Compound  Space group  Theory  Result
MnInReO7  P-1, no. 2  ML-r2SCAN+U  effective mass of a hole (m*h) 8.5 m_e
CaBi2OsO6  C2, no. 5  ML-r2SCAN  effective mass of a hole (m*h) 4.4 m_e
Ba4Zr3TiS12  Fm-3m, no. 225  ML-r2SCAN+rVV10  effective mass of a hole (m*h) 0.94 m_e
Na2Sm4MnPbS9  Cm, no. 8  ML-r2SCAN  effective mass of a hole (m*h) 2.74 m_e
CaTiSi2O7  C2, no. 5  ML-r2SCAN  effective mass of a hole (m*h) 3.3 m_e
TlInSnBr6  P312  ML-r2SCAN+rVV10  effective mass of a hole (m*h) 1.75 m_e
Ba3Co2O8  R-3m, no. 166  ML-r2SCAN+U  effective mass of a hole (m*h) 5.5 m_e
NaKO  I4/mmm, no. 139  ML-r2SCAN  effective mass of a hole (m*h) 5.6 m_e
Ba3CaS4  Cmmm, no. 65  ML-r2SCAN+rVV10  effective mass of a hole (m*h) 0.92 m_e
C4H11NO2S  Pmn21  ML-r2SCAN+rVV10, without spin-orbit coupling, averaged at 300 K, over all directions  ⟨mh*⟩ 8.3 m_e
Rb3MgAg3Br3Cl11  P21, no. 4  ML-r2SCAN+rVV10  effective mass of a hole (m*h) 3.3 m_e
Mg4B6O12S  P212121, no. 19  ML-r2SCAN  effective mass of a hole (m*h) 11.9 m_e
Co6HgGe2S12  Pnma, no. 62  ML-r2SCAN  effective mass of a hole (m*h) 2.92 m_e
C12H17N3O2S  Pc, no. 7  ML-r2SCAN+rVV10  effective mass of a hole (m*h) 8.9 m_e
Ca2Nb2Sn9Sb3F41  Pbcm, no. 57  ML-r2SCAN  effective mass of a hole (m*h) 7.4 m_e
CaGa2P2  P63/mmc, no. 194  ML-r2SCAN  effective mass of a hole (m*h) 0.181 m_e
Fr4TcPdF12  Fm-3m  ML-r2SCAN+rVV10  effective mass of a hole (m*h) 28.8 m_e
Rb3TcF8  P63mc  ML-r2SCAN  effective mass of a hole (m*h) 28.1 m_e
Ba4La2BiPO12  R3c, no. 161  ML-r2SCAN  effective mass of a hole (m*h) 3.22 m_e
YAgCr2O8  I-4, no. 82  ML-r2SCAN  effective mass of a hole (m*h) 6.1 m_e
Mg3AgHClF3  P1, no. 1  ML-HSE06 with spin-orbit coupling where it matters, averaged at 300 K, over all directions  direction-averaged hole mass from HSE06 0.78 m_e
C7H8Cl2Pt  C2/c, no. 15  ML-r2SCAN+rVV10  effective mass of a hole (m*h) 7.7 m_e
Zn2PCl  I-42d, no. 122  ML-r2SCAN+rVV10  effective mass of a hole (m*h) 1.08 m_e
SrMo2O4  C2221, no. 20  ML-r2SCAN+U  effective mass of a hole (m*h) 4.6 m_e
Fr3La(VO4)2  P-3m1, no. 164  ML-r2SCAN  effective mass of a hole (m*h) 5.8 m_e
NaBiNiF6  P-31c, no. 163  ML-r2SCAN+U  effective mass of a hole (m*h) 6.5 m_e
Ag2HgRuF8  P2/m, no. 10  ML-r2SCAN  effective mass of a hole (m*h) 7.2 m_e
Cu3Ag3Sn8N12O12  P-3m1, no. 164  ML-r2SCAN+U  effective mass of a hole (m*h) 3.9 m_e
Th3Sn3AsH17N2O5  P-3m1, no. 164  ML-r2SCAN+rVV10  effective mass of a hole (m*h) 1.20 m_e
Ni2MnGeO6  P-1, no. 2  ML-r2SCAN+U  effective mass of a hole (m*h) 4.6 m_e
K3TlIn2Cl6  C2/m  ML-r2SCAN+rVV10  effective mass of a hole (m*h) 4.2 m_e
KTlTcF6  P-31c  ML-r2SCAN  effective mass of a hole (m*h) 19.3 m_e